Estimated by a model fitted to DFT

[ML-estimated r²SCAN+rVV10] Im-3m W(110) on Cmcm CrB(021): work of separation = 6.19 J m-2
[ML-estimated r²SCAN+rVV10] cubic ThN(100)/rhombohedral InF3(10-14) (remark: this method failed a lab check: work of separation): work of separation = 4.02 J m-2
[ML-estimated r²SCAN+rVV10] P21/m ZrTe3(001) on P6/mmm YGa2(10-11): work of separation = 0.96 J m-2
[ML-estimated r²SCAN+rVV10] cubic LuRh2(111)/orthorhombic CaAg(010): work of separation = 2.7 J m-2
[ML-estimated r²SCAN+rVV10] cubic Co2MnSi(110)/orthorhombic YSi(010): work of separation = 2.61 J m-2
[ML-estimated r²SCAN+rVV10] hexagonal Mg(0001)/tetragonal Cu2HgSiTe4(001) (remark: this method failed a lab check: work of separation): work of separation = 0.69 J m-2
[ML-estimated r²SCAN+rVV10] cubic Ir(100)/cubic LaPd3(111): work of separation = 3.73 J m-2
[ML-estimated r²SCAN+rVV10] orthorhombic La2TiO5(001)/cubic BP(110): work of separation = 1.05 J m-2
[ML-estimated r²SCAN+rVV10] tetragonal Mo2N(001)/cubic PbTe(100) (remark: this method failed a lab check: work of separation): work of separation = 1.25 J m-2
[ML-estimated r²SCAN+rVV10] tetragonal Sr4As2O(001)/cubic Y2Ti2O7(100): work of separation = 1.68 J m-2
[ML-estimated r²SCAN+rVV10] rhombohedral PdCoO2(01-12)/tetragonal Mo2B(101): work of separation = 3.21 J m-2
[ML-estimated r²SCAN+rVV10] Be(0001)/B-ended W2B(001) (CuAl2 type) interface (remark: this method has passed no lab check, and failed one on pairs that react): work of separation = 3.51 J m-2
[ML-estimated r²SCAN+rVV10] orthorhombic InS(010)/orthorhombic Ag2GeS3(100): work of separation = 0.27 J m-2
[ML-estimated r²SCAN+rVV10] tetragonal Hf3Te2(001)/monoclinic GdNbO4(010) (remark: this method failed a lab check: work of separation): work of separation = 0.41 J m-2
[ML-estimated r²SCAN+rVV10] TaN(10-10) [P-62m]/wurtzite-stannite Cu2CdSiS4(110) (remark: this method failed a lab check: work of separation): work of separation = 1.91 J m-2
[ML-estimated r²SCAN+rVV10] Cmcm ScSi(111) on P63mc CuI(10-10) (remark: this method failed a lab check: work of separation): work of separation = 1.08 J m-2
[ML-estimated r²SCAN+rVV10] tetragonal Nb5Si3(100)/tetragonal Pd4Se(001): work of separation = 4.78 J m-2
[ML-estimated r²SCAN+rVV10] hexagonal TaS2(0001)/cubic CoSi2(111): work of separation = 1.25 J m-2
[ML-estimated r²SCAN+rVV10] cubic LaPt2(111)/rhombohedral B13C2(0001): work of separation = 4.16 J m-2
[ML-estimated r²SCAN+rVV10] cubic PtSn2(110)/NaCl-type TbTe(100): work of separation = 1.1 J m-2
[ML-estimated r²SCAN+rVV10] Pm-3m TmTl(110) on Fm-3m CoSi2(111): work of separation = 2.56 J m-2
[ML-estimated r²SCAN+rVV10] monoclinic MoO2(100)/trigonal GeO2(10-10) (remark: this method failed a lab check: work of separation): work of separation = 3.43 J m-2
[ML-estimated r²SCAN+rVV10] Rh(001) on Ta-ended Ta2N(0001) (ε-Fe2N structure) (remark: this method has passed no lab check, and failed one on pairs that react): work of separation = 7.03 J m-2
[ML-estimated r²SCAN+rVV10] trigonal ZrSe2(0001)/monoclinic Ta2O5(100): work of separation = 0.3 J m-2